According to ML-DFT (r2SCAN), the Tb$_{3}$MgAlS$_{7}$(10$\bar{1}$0) surface in P6$_{3}$ (remark: 4f levels left out) has a valence band maximum below the vacuum level of 5.87 eV.
According to ML-DFT (r2SCAN), the Nb$_{5}$TaGe$_{4}$(111) surface in P4/m has a surface energy of 2.04 J m-2.